Estimated by a model fitted to DFT

formula  functional  remark  interfacial work of separation [J/m²]
film of Ti(0001) on SrF2(110) (fluorite structure)  surrogate r2SCAN+rVV10  this method failed a lab check: a work of adhesion's change between two substrates  0.87
orthorhombic IrGe(011)/L12 ScRh3(100) stack  surrogate r2SCAN+rVV10  -  3.54
fcc Co(100)/rhombohedral BaSnF6(11-20) stack  surrogate r2SCAN+rVV10  this method failed a lab check: work of separation  0.33
bcc K(110)/cubic InSb(110) stack  surrogate r2SCAN+rVV10  this method failed a lab check: work of separation  0.79
D0a TaNi3(100)/hexagonal ZrNi3(10-10) stack  surrogate r2SCAN+rVV10  -  4.88
half-Heusler ZrCoBi(110)/cubic TiPtGe(110) stack  surrogate r2SCAN+rVV10  -  4.13
L21 Co2FeAl(100)/rhombohedral Ni3Se2(01-12) stack  surrogate r2SCAN+rVV10  -  2.91
cubic FeNi3(100)/rhombohedral Fe2O3(10-11) stack  surrogate r2SCAN+rVV10  this method failed a lab check: work of separation  2.28
1T'-MoTe2(001)/hexagonal TaB2(10-11) stack  surrogate r2SCAN+rVV10  -  0.57
P-3m1 CaMg2N2(0001) on F-43m BeSe(111)A  surrogate r2SCAN+rVV10  -  2.12
Pm-3m SmRh(110) on P42/nmc ZrO2(101)  surrogate r2SCAN+rVV10  this method failed a lab check: work of separation  1.63
orthorhombic SrSn(001)/rhombohedral CaGa2As2(10-14) stack  surrogate r2SCAN+rVV10  this method failed a lab check: work of separation  0.8
film of Os(0001) on LiYF4(112) (scheelite structure)  surrogate r2SCAN+rVV10  this method failed a lab check: a work of adhesion's change between two substrates  0.66
C2/c SrSiO3(11-1) on P3121 Se(10-10)  surrogate r2SCAN+rVV10  -  0.26
hexagonal TaB2(0001)/trigonal MgCl2(0001) stack  surrogate r2SCAN+rVV10  this method failed a lab check: work of separation  0.25
CrB-type TaB(010)/hexagonal Hf2S(10-12) stack  surrogate r2SCAN+rVV10  -  4.91
orthorhombic Cu2GeTe3(101)/orthorhombic CrSBr(001) stack  surrogate r2SCAN+rVV10  this method failed a lab check: work of separation  0.23
B2 ErMg(110)/cubic Fe4N(110) stack  surrogate r2SCAN+rVV10  -  3.58
I4/mmm Ca4Bi2O(001) on Pm-3m Ca3SnO(110)  surrogate r2SCAN+rVV10  -  0.72
AuCu3-type TmIn3(111)/tetragonal NbP(001) stack  surrogate r2SCAN+rVV10  -  3.2
fcc Au(110)/rhombohedral CaCN2(11-20) stack  surrogate r2SCAN+rVV10  this method failed a lab check: work of separation  0.84
hexagonal NbN(10-11)/tetragonal TiAl3(101) stack  surrogate r2SCAN+rVV10  -  3.14
cubic Rb2Te(110)/tetragonal Cu2CdSiTe4(001) stack  surrogate r2SCAN+rVV10  -  0.39
orthorhombic YSi(010)/orthorhombic Bi2O2S(011) stack  surrogate r2SCAN+rVV10  this method failed a lab check: work of separation  2.06
R-3c LaCuO3(11-20) on P-4m2 InGaSb2(100) [zincblende (110)]  surrogate r2SCAN+rVV10  this method failed a lab check: work of separation  1.63
R-3c LaCuO3(11-20) on Fm-3m YPo(100)  surrogate r2SCAN+rVV10  -  3.77
hexagonal K3As(0001)/hexagonal MoSe2(0001) stack  surrogate r2SCAN+rVV10  -  0.42
bcc Ta(110)/hexagonal LaSeF(10-12) stack  surrogate r2SCAN+rVV10  this method failed a lab check: work of separation  1.81
tetragonal MnIr(112)/hexagonal GaN(11-20) stack  surrogate r2SCAN+rVV10  this method failed a lab check: work of separation  2.5
monoclinic NbSb2(20-1)/orthorhombic IrGe(001) stack  surrogate r2SCAN+rVV10  -  1.79
anti-bixbyite Mg3P2(110)/cubic BeS(110) stack  surrogate r2SCAN+rVV10  -  0.61
tetragonal Cu2WS4(001)/cubic SrO(100) stack  surrogate r2SCAN+rVV10  -  0.43